formula; functional; remark; electron barrier [eV]
ScB₂ on top of ZnO (101̄0); ML-r2SCAN with HSE06 band edges; this method failed a lab check; -0.11
BaSi on top of SiGe (001); ML-r2SCAN with HSE06 band edges; this method failed a lab check; 0.59
Lu₅Si₃ on top of F-terminated diamond (111); ML-r2SCAN with HSE06 band edges; this method failed a lab check; 0.48
WC on top of InAlP₂ (110); ML-r2SCAN with HSE06 band edges; this method failed a lab check; 0.91
AgZn on top of AlGaN₂ (101̄0); ML-r2SCAN with HSE06 band edges; this method failed a lab check; 2.05
CuGa₂ on top of SiGe (110); ML-r2SCAN with HSE06 band edges; this method failed a lab check; 0.85
Ti2N on Cd2SeTe(110); ML-r2SCAN with HSE06 band edges; this method failed a lab check; -0.27
LaIr₅ on top of Ge (111); ML-r2SCAN with HSE06 band edges; this method failed a lab check; 0.59
V₃Ge on top of AlGaN₂ (0001); ML-r2SCAN with HSE06 band edges; this method failed a lab check; 1.00
TaRh₃ on top of ZnSe (001); ML-r2SCAN with HSE06 band edges; this method failed a lab check; 1.27
ScB₁₂ on top of SiGe (001); ML-r2SCAN with HSE06 band edges; this method failed a lab check; 0.54
V₃Sn on top of 4H-SiC (0001); ML-r2SCAN with HSE06 band edges; this method failed a lab check; 0.88
LuSi on N-terminated diamond(001); ML-r2SCAN with HSE06 band edges; this method failed a lab check; 3.46
LaIr₂ on top of diamond (111); ML-r2SCAN with HSE06 band edges; this method failed a lab check; 4.04
TaPt₃ on top of ZnO (0001); ML-r2SCAN with HSE06 band edges; this method failed a lab check; -0.60
Y on top of ZnO (0001); ML-r2SCAN with HSE06 band edges; this method failed a lab check; 0.13
NbRh₃ on top of CdSe (0001); ML-r2SCAN with HSE06 band edges; this method failed a lab check; -0.26
HfNi₂Si₂ on top of AlSb (001); ML-r2SCAN with HSE06 band edges; this method failed a lab check; 1.07
PdAs2 on β-Ga2O3(100); ML-r2SCAN with HSE06 band edges; this method failed a lab check; 1.10
Au2Bi on AlGaN2(000-1); ML-r2SCAN with HSE06 band edges; this method failed a lab check; 2.68
Y₅Si₃ on top of ZnTe (110); ML-r2SCAN with HSE06 band edges; this method failed a lab check; 0.66
ZrC on top of diamond (001); ML-r2SCAN with HSE06 band edges; this method failed a lab check; 4.14
HfGa₃ on top of ZnS (110); ML-r2SCAN with HSE06 band edges; this method failed a lab check; 1.31
Ni₅Ga₃ on top of AlGaAs₂ (001); ML-r2SCAN with HSE06 band edges; this method failed a lab check; 0.94